## trigonal SnGe7Bi7W2Se34 (space group P3)
ML-r2SCAN+rVV10 results
remark: without LO-TO splitting
ω_max(Γ): 319 cm⁻¹

## monoclinic C11H14N2O (space group C2/c)
ML-r²SCAN results
remark: without LO-TO splitting
ω_max(Γ): 3205 cm⁻¹

## triclinic K3Na2H10N5 (space group P1)
ML-r²SCAN results
remark: without LO-TO splitting
ω_max(Γ): 3560 cm⁻¹

## triclinic C7H14N4O3 (space group P-1)
ML-r2SCAN+rVV10 results
remark: without LO-TO splitting
ω_max(Γ): 3375 cm⁻¹

## monoclinic Rb2La2CeO6 (space group C2/m)
ML-r²SCAN results
remark: without LO-TO splitting
ω_max(Γ): 517 cm⁻¹

## monoclinic Na3CoO3 (space group P2_1/c)
ML-r2SCAN+U results
remark: without LO-TO splitting
ω_max(Γ): 683 cm⁻¹

## tetragonal lead zirconate titanate 50/50 (space group P4mm)
ML-r2SCANh results
remark: without LO-TO splitting
ω_max(Γ): 794 cm⁻¹

## monoclinic YAsF8 (space group P2_1/m)
ML-r²SCAN results
remark: without LO-TO splitting
ω_max(Γ): 764 cm⁻¹

## triclinic TmYGaAlO6 (space group P-1)
ML-HSE results
remark: without LO-TO splitting
ω_max(Γ): 727 cm⁻¹

## orthorhombic HfZrAu (space group Fmmm)
ML-r²SCAN results
remark: without LO-TO splitting
ω_max(Γ): 187 cm⁻¹

## triclinic PrTiNbO6 (space group P-1)
ML-r²SCAN results
remark: without LO-TO splitting
ω_max(Γ): 818 cm⁻¹

## monoclinic Lu2Br5 (space group P2_1/m)
ML-r2SCAN+rVV10 results
remark: without LO-TO splitting
ω_max(Γ): 201 cm⁻¹

## tetragonal GdBi2O4Br (space group P4/mmm)
ML-r²SCAN results
remark: without LO-TO splitting
ω_max(Γ): 530 cm⁻¹

## ScGeO2(BO3) (space group Cc)
ML-r²SCAN results
remark: without LO-TO splitting
ω_max(Γ): 1289 cm⁻¹

## MgCaZrO4 (space group Imma)
ML-r²SCAN results
remark: without LO-TO splitting
ω_max(Γ): 665 cm⁻¹

## orthorhombic Ti12Al3InN12 (space group Fmm2)
ML-r²SCAN results
remark: without LO-TO splitting
ω_max(Γ): 683 cm⁻¹

## monoclinic YCu2O4 (space group C2/c)
ML-PBEsol+U results
remark: without LO-TO splitting
ω_max(Γ): 644 cm⁻¹

## BaZn2La6O12 (space group P-6)
ML-r²SCAN results
remark: without LO-TO splitting
ω_max(Γ): 615 cm⁻¹

## tetragonal Zr2Cd (space group I4/mmm)
ML-r²SCAN results
remark: without LO-TO splitting
ω_max(Γ): 186 cm⁻¹

## Ba3GaBi3 (space group P2/c)
ML-r2SCAN+rVV10 results
remark: without LO-TO splitting
ω_max(Γ): 185 cm⁻¹

## hexagonal lutetium orthoaluminate (space group P6_3cm)
ML-HSE results
remark: without LO-TO splitting
ω_max(Γ): 809 cm⁻¹

## rhombohedral Bi2SnS4 (space group R-3m)
ML-r2SCAN+rVV10 results
remark: without LO-TO splitting
ω_max(Γ): 259 cm⁻¹

## W3SeO8 (space group P-1)
ML-r2SCAN+rVV10 results
remark: without LO-TO splitting
ω_max(Γ): 955 cm⁻¹

## monoclinic Li3Cu3Si2SnS9 (space group P2_1)
ML-r2SCAN+rVV10 results
remark: without LO-TO splitting
ω_max(Γ): 560 cm⁻¹